Estimates, from a fitted model

compound | ML-estimated enthalpy of formation [eV/atom]
LaIr: -0.65
SnAs2O7: -1.56
CeH0.58Ir2.32: -0.67
CdI3Rb: -1.13
PdMg<sub>2</sub>: -0.51
V2Ni2Se7: -0.57
Ir10Si7: -0.58
Zn<sub>3</sub>HoRbSe<sub>5</sub>: -1.29
Fe2Pd: -0.07
ErRu2B0.8P1.2: -0.92
Al<sub>4</sub>Tl<sub>12</sub>Se<sub>13</sub>: -0.60
SiAg<sub>8</sub>O<sub>6</sub>: -0.73
Cd<sub>2</sub>C (Fm-3m, #225): 0.60
Au<sub>2</sub>Y<sub>2</sub>SrO<sub>7</sub>: -2.33
PbBr4Se: -0.55
Ho<sub>0.3</sub>Y<sub>0.7</sub>B<sub>2</sub>: -0.76
Ce<sub>5</sub>Sb<sub>3</sub>: -1.06
dibromine pentoxide (P6<sub>3</sub>/mmc, #194): 0.06
Sn<sub>6</sub>B<sub>10</sub>O<sub>21</sub>: -2.24
Ir<sub>3</sub>Eu<sub>5</sub>: -0.47
IOY: -3.02
CrMn2 (P63/mmc): -0.07
Cl7GdTeW: -1.43
HoAsCa: -1.10
NbAl<sub>1.81</sub>Cu<sub>0.19</sub>: -0.42
InCo2Au: 0.00
Cs2SeI6: -0.77
Ge<sub>2</sub>MnNd<sub>6</sub>S<sub>14</sub>: -1.78
Sr<sub>0.17</sub>Ba<sub>0.83</sub>TiO<sub>3</sub>: -3.45
Cs4ZnBi2Br12: -1.40
AuRh<sub>7</sub>AlMg<sub>3</sub>: -0.48
Ba2Na12P6PbO25: -2.51